Estimated by a model fitted to DFT

Formula & Functional & Remark & Work of separation [J/m²] \\
\hline
P-3m1 Ti2O(10-10) on Fm-3m Pt(110) & ML-predicted r2SCAN+rVV10 & - & 6.6 \\
face-centered cubic gold(110)/monoclinic Bi₂In₄S₉(001) stack & ML-predicted r2SCAN+rVV10 & this method failed a lab check: work of separation & 1.1 \\
hexagonal hafnium diboride (101̄1)/rhombohedral antimony(0001) stack & ML-predicted r2SCAN+rVV10 & - & 1.18 \\
C2/m CuAl(11-2) on Pnma MoGe2(001) & ML-predicted r2SCAN+rVV10 & - & 3.28 \\
tantalum nitride (101̄0) [P6̄2m]/MgCu2-type HfMo₂(110) stack & ML-predicted r2SCAN+rVV10 & - & 4.81 \\
monoclinic hafnium triselenide (001)/cubic cesium hydride (100) stack & ML-predicted r2SCAN+rVV10 & - & 0.3 \\
Im-3m Mo(110) on P63/mmc AuSn(10-10) & ML-predicted r2SCAN+rVV10 & - & 2.85 \\
P213 RhSi(111) on P63/mmc Pt2Si3(0001) & ML-predicted r2SCAN+rVV10 & - & 3.76 \\
cubic YbHg(111)/hexagonal lead iodide (0001) stack & ML-predicted r2SCAN+rVV10 & this method failed a lab check: work of separation & 0.76 \\
P6/mmm YGa2(10-11) on P42/mnm SnO2(100) & ML-predicted r2SCAN+rVV10 & this method failed a lab check: work of separation & 2.13 \\
tetragonal pentatantalum trisilicide (211)/hexagonal molybdenum disulfide (0001) stack & ML-predicted r2SCAN+rVV10 & this method failed a lab check: work of separation & 0.82 \\
P-3m1 PtTe2(0001) on Pm-3m BaSnO3(100) & ML-predicted r2SCAN+rVV10 & this method failed a lab check: work of separation & 0.53 \\
P21/c Co2Al9(101) on Pmn21 WTe2(001) & ML-predicted r2SCAN+rVV10 & - & 1.12 \\
Fm-3m Co2MnSi(111) on Pnma Ru2Si(001) & ML-predicted r2SCAN+rVV10 & - & 4.4 \\
cubic LaCd(100)/trigonal Co₂AlSi₂(112̄0) stack & ML-predicted r2SCAN+rVV10 & - & 2.8 \\
face-centered cubic gold(110)/cubic titanium cobalt antimonide (110) stack & ML-predicted r2SCAN+rVV10 & this method failed a lab check: work of separation & 2.65 \\